Estimates, from a fitted model

For each compound: ML-estimated average atomic volume [Å³ per atom]; ML-estimated Young's modulus [gigapascals]
K₃Zr₂I₉ is 40.3 16.1
La₆Al₂₃ is 21.2 111
ZrAg₂Te₂S is 25.0 42.9
NdNi₂Pt₂ is 16.33 163
CsNa(BrO₃)₂ is 17.72 32.3
RbCe₂PrH₂Se₄ is 24.7 65
Si₈B₂N₄Cl₁₂O₅ is 22.1 22.3
Cu5Ge8 is 16.14 109
Sc₃AgH₂O₅F₂ is 11.48 93
As₂C₅H₁₄S₂ (C2/c) is 11.44 12.4
MoSe₃H₁₆N₇ is 10.89 17.4
CsLaMnSe₃ is 32.7 32.6
AgC₃MnN₃O is 17.12 22.2
CsLu(SeO₄)₂ is 16.95 45.5
ScRu₃ is 14.97 209
Gd₉Rh₅O₅ (P4/n) is 18.64 103